# Values estimated by a neural network for possibly hypothetical materials (not first-principles results)

With ML-DFT (r2SCAN), we obtain for Sr$_{2}$Ni$_{4}$InIr$_{3}$ [P-4m2] an elastic constant (C44) of 53.3 GPa.

Calculations on YP [Fm-3m] with ML-DFT (r2SCAN) yield an elastic constant (C44) of 49.6 GPa.

Calculations on Sr$_{3}$Ca$_{3}$Al$_{6}$Zn$_{2}$ [P-4m2] with ML-DFT (r2SCAN) yield an elastic constant (C44) of 27.1 GPa.

Calculations on Au3Pd4Te [Immm] with ML-DFT (r2SCAN) yield an elastic constant (C44) of 34.2 GPa.

Calculations on La$_{3}$Cu$_{4}$V$_{4}$O$_{2}$ [I4/mmm] with ML-DFT (r2SCAN) yield an elastic constant (C44) of 44.6 GPa.

With ML-DFT (r2SCAN), we obtain for La$_{6}$GaPd$_{3}$S$_{2}$ [P2$_{1}$/m] an elastic constant (C44) of 25.9 GPa.

Calculations on Ca$_{3}$UN$_{4}$ [I4/mmm] with ML-DFT (r2SCAN) yield an elastic constant (C44) of 67.3 GPa.

Calculations on GeNTe [C2/m] with ML-r2SCAN+rVV10 yield an elastic constant (C44) of 7.0 GPa.

With ML-DFT (r2SCAN), we obtain for Sc$_{2}$RuPt [P4/mmm] an elastic constant (C44) of 65.5 GPa.

With ML-DFT (r2SCAN), we obtain for ZrVAg$_{2}$Ge$_{4}$ [P4mm] an elastic constant (C44) of 69.6 GPa.

With ML-r2SCAN+U, we obtain for Bi$_{3}$FeGe$_{4}$O$_{14}$ [R-3m] an elastic constant (C44) of 99.5 GPa.

Calculations on Au2V2Sb [I4/mmm] with ML-DFT (r2SCAN) yield an elastic constant (C44) of 40.2 GPa.